Learned estimates of DFT results for possibly hypothetical materials (not simulated directly):

When MgRhSn in P-62m is calculated with ML-r²SCAN, the inverse volume compressibility is 106 GPa.

When CuGa₂CaSe₂S₄ in P2₁/c is calculated with ML-r²SCAN, the inverse volume compressibility is 34 GPa.

When CuNi₆Co in R-3m is calculated with ML-r²SCAN, the inverse volume compressibility is 212 GPa.

When Ba2HfPt in P-4m2 is calculated with ML-r²SCAN, the inverse volume compressibility is 20 GPa.

When Zr2Zn2Ga in Cmmm is calculated with ML-r²SCAN, the inverse volume compressibility is 114 GPa.

We ran ML-r²SCAN on SnRh₂Zn₃O₈ in C2/m and found that its inverse volume compressibility is 172 GPa.

We ran ML-r²SCAN+rVV10 on Sr₂CAl in R3m and found that its inverse volume compressibility is 27 GPa.

When BiRb₂Cs in Fm-3m is calculated with ML-r²SCAN+rVV10, the inverse volume compressibility is 13 GPa.